A fitted model's guesses:

1. CdInGaSnN4 (Pc): ML-r²SCAN+rVV10 electron band mass 0.100 m_0